Predictions of a model fitted to DFT for real and hypothetical materials (not calculations).

[ML-r2SCAN with HSE06's shift] a-Si0.7Al0.21Ba0.09O0.979N0.551 (remark: a learned potential made the glass; this method failed a lab check): predicted E_Tauc = 5.3 eV
[ML-r2SCAN+rVV10] amorphous 85.3HfO2–5.3Al2O3–9.5ZrO2 (mol%) (remark: a learned potential made the glass): Young's modulus = 152 GPa
[ML-r²SCAN] In4YLa5 [P4/mmm, no. 123], (101)-oriented surface: H adsorption energy (r2SCAN) = -0.9 eV
[ML-r²SCAN] PtRhFeMo [I-4m2, no. 119], (103)-oriented surface: work function = 4.6 eV
[ML-HSE] Nb2Hf2Ba2RbCsO12 [Pmma, no. 51]: predicted bandgap = 3.2 eV
[ML-r²SCAN] SnAcF7 [P21, no. 4]: B0 = 37 GPa
[ML-r²SCAN] LaCaSrSbO6 [Pc, no. 7]: ΔHf = -2.9 eV per atom
[ML-r2SCAN+rVV10] Ti3Ge(100) [I-4]/ZrSi2(010) [Cmcm] interface (remark: this method failed a lab check): work per unit area to separate the interface into two free surfaces = 4.1 J/m^2
[ML-HSE] SiC [R3m, no. 160], B(C) defect (remark: further charges may be stable): acceptor ionization energy (0/−) = 0.8 eV
[ML-r²SCAN] YZn/a-ZrO2 gate stack (remark: a learned potential made the glass; this method failed a lab check): eWF = 3.6 eV
[ML-r2SCAN+rVV10 with HSE06 band edges] Pt2Si(100) [I4/mmm]/ZnS(100) [F-43m] stack (remark: this method failed a lab check): ΦBn = 1.9 eV
[ML-r2SCAN with HSE06 band edges] wurtz-stannite GaCd2AgS4, Mn(Ga) defect, in the growth that favours it most (remark: further charges may be stable): midgap formation energy = 0.4 eV
[ML-r2SCAN+rVV10] Ag(001)/Sr-terminated orthorhombic perovskite-structured SrSnO3(010) (remark: this method failed a lab check): reversible work per unit area to separate the interface into two free surfaces = 0.7 J/m^2
[ML-r2SCAN+rVV10] Mo(110)/calcium hexaboride-structured LaB6(111) (remark: this method failed a lab check): reversible work per unit area to separate the interface into two free surfaces = 3.2 J/m^2
[ML-r2SCAN on a learned potential's paths] CuPd6W2 [Fmmm, no. 69], palladium vacancy hopping, path: the easiest: barrier height for migration = 1.1 eV
[ML-r2SCAN with hybrid band edges] amorphous Be0.6Si0.4O1.2N0.13 on GaN (remark: a learned potential made the glass; this method failed a lab check): barrier height for electrons going from the semiconductor to the insulator = 3.6 eV